Surrogate-model predictions for known or invented materials (not simulated directly):

We ran ML-r²SCAN+rVV10 with HSE06 band edges on P213 PdGa(111) on Pmc21 ScAlN2(100) [wurtzite (11-20)] (remark: this method failed a lab check) and found that its electron injection barrier is 2.3 eV. We ran ML-r²SCAN+rVV10 with HSE06 band edges on P63/mmc AuSn(0001) on P-3m1 CaCd2As2(0001), fit 2 (remark: this method failed a lab check) and found that its electron injection barrier is 0.7 eV. When the Au(111) [Fm3̄m]/Rb₂O(111) [Fm3̄m] interface is calculated with ML-r²SCAN+rVV10 with HSE06 band edges (remark: this method failed a lab check), the electron injection barrier is 2.1 eV. When the Ti₂GaN(0001) [P6₃/mmc]/Sr₂B₂O₅(100) [P2₁/c] interface is calculated with ML-r²SCAN+rVV10 with HSE06 band edges (remark: this method failed a lab check), the electron injection barrier is 1.2 eV. We ran ML-r²SCAN+rVV10 with HSE06 band edges on I41/amd Mo2N(101) on P-1 HfZrO4(001) [baddeleyite (001)], fit 2 (remark: this method failed a lab check) and found that its electron injection barrier is 1.3 eV. We ran ML-r²SCAN+rVV10 with HSE06 band edges on the FePt(101) [P4/mmm]/ZnRh₂O₄(111) [Fd3̄m] interface (remark: this method failed a lab check) and found that its electron injection barrier is 1.2 eV. We ran ML-r²SCAN+rVV10 with HSE06 band edges on the CoAl(111) [Pm3̄m]/CaO(100) [Fm3̄m] interface (remark: this method failed a lab check) and found that its electron injection barrier is 1.7 eV. We ran ML-r²SCAN+rVV10 with HSE06 band edges on the Mn₅Ge₃(101̄0) [P6₃/mcm]/C(111) [Fd3̄m] interface (remark: this method failed a lab check) and found that its electron injection barrier is 4.2 eV. When the Ir₄Si₅(100) [P2₁/m]/TiO₂(100) [P4₂/mnm] interface, lattice match 3 is calculated with ML-r²SCAN+rVV10 with HSE06 band edges (remark: this method failed a lab check), the electron injection barrier is 0.4 eV. We ran ML-r²SCAN+rVV10 with HSE06 band edges on the MgAg(110) [Pm3̄m]/AlGaN₂(010) [Pmc2₁] [wurtzite (10-10)] interface, lattice match 2 (remark: this method failed a lab check) and found that its electron injection barrier is 2.2 eV. We ran ML-r²SCAN+rVV10 with HSE06 band edges on the PtCoO₂(0001) [R3̄m]/MoO₃(100) [Pnma] interface (remark: this method failed a lab check) and found that its electron injection barrier is 0.3 eV. When the TaC(100) [Fm3̄m]/SrO(100) [Fm3̄m] interface, lattice match 2 is calculated with ML-r²SCAN+rVV10 with HSE06 band edges (remark: this method failed a lab check), the electron injection barrier is 1.7 eV.